ML-r2SCAN+rVV10 predicts that amorphous Ge₄₁Sb₁₄Se₄₅ (remark: a learned potential made the glass) has a mass density (ρ) of 4.99 g/cm³.
ML-HSE predicts that amorphous As62Mg38 oxide (remark: a learned potential made the glass) has a predicted band gap including tail states of 4.51 eV.
ML-r²SCAN predicts that amorphous In₀.₇₅Hf₀.₂₁W₀.₀₄O₁.₆₆₅ (remark: a learned potential made the glass) has a static relative permittivity of 17.6.
ML-r²SCAN predicts that a (021) slab of SnZr₁₅O₃₂ (No. 1) has a surface energy γ of 1.31 J m-2.
ML-r²SCAN gives Y2Au on ZnO(0001) an interfacial energy of -5.98 J m-2.
ML-r2SCAN+U predicts that HgZnMn₂Na₂F₁₃ (No. 122) has a bulk modulus K of 57 GPa.
ML-r²SCAN predicts that a (011) slab of BeSrSiO₄ (No. 7) has an ionization potential of 5.53 eV.
ML-r²SCAN gives a (100) slab of GaTl₂Mg₅ (No. 140) a surface energy γ of 0.60 J m-2.
ML-r²SCAN predicts that a crystalline Hf₃RuC₄ gate on a-ZrO₂, with 4.5 O/nm² at the interface (remark: a learned potential made the glass) has an unrelaxed W_sep of 4.06 J m-2.
ML-r²SCAN gives amorphous Si₀.₅₆Ti₀.₄₄O₂ (remark: a learned potential made the glass) a formation energy per atom of -2.94 eV per atom.
ML-r²SCAN gives RuMnNbTa (No. 99) a Drude plasma energy ħΩ_p of 4.20 eV.
ML-r²SCAN predicts that InAgLaSr (No. 216) has a Drude plasma energy ħΩ_p of 3.76 eV.
ML-r²SCAN gives NbSiO₄ (No. 2) a predicted band gap E_g of 0.74 eV.
ML-RPBE gives the (11-23) surface of Zr3Sc3As2C4 (R3m) a RPBE adsorption energy of H of -0.96 eV.
ML-r2SCAN+U predicts that Pu2VPO8F2 (P21) (at 300 K) has an isotopically pure κ_ph of 2.33 W/m-K.
ML-r²SCAN gives Al₂Sr₃Si₃ (No. 63) a Drude plasma energy ħΩ_p of 1.73 eV.
ML-r2SCAN+rVV10 predicts that K(110) on Li-ended LiAlO2(101) (γ-LiAlO2 structure) (remark: this method failed a lab check) has a reversible work per unit area to separate the interface into two free surfaces of 0.38 J m-2.
ML-r2SCAN+rVV10 with HSE06 band edges predicts that cubic ScN(100)/cubic ZnSe₂(100) has a VBO (ScN relative to ZnSe₂) of 0.56 eV.
ML-r2SCAN+U gives a (100) slab of Mn₅Tl₂O₁₁ (No. 81) an ionization potential of 5.39 eV.
ML-r2SCAN on a learned potential's paths gives Ge migration by the interstitial mechanism in Ba3Pd2Ge4 (C2/m) (path: the easiest) an E_mig of 0.53 eV.
an ML model of a dielectric-dependent hybrid + spin-orbit coupling predicts that a NaNb₀.₅Ta₀.₅O₃/PbSnO₃ heterostructure on a (001) SrSnO₃ substrate (remark: this method failed a lab check) has a VBO (NaTa₀.₅Nb₀.₅O₃ relative to PbSnO₃) of -0.46 eV.
ML-r2SCAN+rVV10 gives MgLa₆Se₃O₂ (No. 12) a predicted band gap E_g of 0.00 eV.
ML-r²SCAN predicts that Sc2Ag7AsRu7O22 (Pmmm) has a Drude plasma energy ħΩ_p of 1.76 eV.
ML-r2SCAN with HSE06 band edges gives Si(111) contacted by MoNi₃, with interfacial Sb (remark: this method failed a lab check) a Schottky barrier to the conduction band of 0.43 eV.